Q: What does ML-r2SCAN meta-GGA give for Rh6Zn5Ge in Cmmm, No. 65?
A: The ε2^inter(2 eV) is 15.

Task: estimate the ML-r2SCAN meta-GGA result for La2CoPtB in P4/mmm, No. 123.
Answer: ε2^inter(2 eV) 18

Q: What does ML-r2SCAN meta-GGA give for BaCaCu10 in Pmmm, No. 47?
A: The ε2^inter(2 eV) is 10.

Q: What does ML-r2SCAN meta-GGA give for Ta2MnCo3 in R-3m?
A: The ε2^inter(2 eV) is 31.

Task: estimate the ML-r2SCAN meta-GGA result for Ti14NbGa3Te6N12 in C2/m, No. 12.
Answer: ε2^inter(2 eV) 15

Q: What does ML-r2SCAN meta-GGA give for Sr2PdPt3Sn4 in P-4m2?
A: The ε2^inter(2 eV) is 12.

Q: What does ML-r2SCAN meta-GGA give for BaCa2Au6 in P6/mmm, No. 191?
A: The ε2^inter(2 eV) is 11.

Q: What does ML-r2SCAN meta-GGA give for ScZr2Ru2 in Cmcm, No. 63?
A: The ε2^inter(2 eV) is 24.

Task: estimate the ML-r²SCAN+rVV10 result for Ga2Sn3Ge3Pd8 in P2, No. 3.
Answer: ε2^inter(2 eV) 23

Q: What does ML-r2SCAN meta-GGA give for Pt2CuSi in Fmmm, No. 69?
A: The ε2^inter(2 eV) is 19.

Q: What does ML-r2SCAN meta-GGA give for YRh4As2 in P-6m2, No. 187?
A: The ε2^inter(2 eV) is 23.

Task: estimate the ML-r2SCAN meta-GGA result for Mg17TiIn3Rh4 in P4_2/mmc, No. 131.
Answer: ε2^inter(2 eV) 21